# Output of a DFT surrogate for possibly hypothetical materials (not first-principles results)

With ML-r²SCAN+D3, we obtain for amorphous GeAsTe (atomic ratio Ge:As:Te = 4:19:77) (remark: a learned potential made the glass) a predicted gap without tail states of 0.9 eV. Calculations on 1L-α-In2Se3 (octahedral In down) supported on Sb(0001) with ML-r²SCAN+rVV10 with HSE06 band edges (remark: this method failed a lab check) yield an electron barrier of -0.4 eV. With ML-r²SCAN, we obtain for scandium in platinum at 650 K a free energy of segregation to grain boundaries of -0.1 eV. With ML-r²SCAN+rVV10 with HSE06 band edges, we obtain for a tetragonal AlInAs2(100) [zincblende (110)]/orthorhombic ScAlN2(010) [wurtzite (10-10)] junction, fit 2 a valence offset (film less substrate) of 1.7 eV. Calculations on the In0.375Al0.3125Ga0.3125Sb–AlAs heterointerface, coherently strained to (001)-oriented In0.125Al0.875Sb with ML-HSE06 with spin–orbit coupling (remark: this method failed a lab check) yield an electron barrier from the first layer into the second of -0.4 eV. Calculations on Al2Cs2O7Sb2 (P-3m1) with ML-r²SCAN yield a hole mass of 7 m_e. With ML-r²SCAN, we obtain for Al3Au2Ca2Ga (Cm) a formation energy of -0.6 eV/atom. With ML-HSE06 with spin–orbit coupling, we obtain for the AlSb–Hg0.125Cd0.75Mg0.125S heterointerface, coherently strained to (001)-oriented InP (remark: this method failed a lab check) an electron barrier from the first layer into the second of -0.9 eV. With ML-r²SCAN+rVV10, we obtain for amorphous OH (atomic ratio O:H = 93:7, 3.457 g/cm3) (remark: a learned potential made the glass) a formation energy of -0.2 eV/atom. With ML-r²SCAN, we obtain for AlGe3N5 (Cc) a shear modulus of 103 GPa. With ML-r²SCAN, we obtain for Ag2Zn2SeO6 (C2/m) a static dielectric constant of 9. Calculations on ZnGa2As2S (Imm2) with ML-r²SCAN yield a formation energy of -0.6 eV/atom.